{"compound": "amorphous Ge–Sb–Te (7 at.% Ge, 34 at.% Sb and 59 at.% Te)", "method": "ML-r2SCAN", "remark": "a learned potential made the glass", "static dielectric constant": 41.7}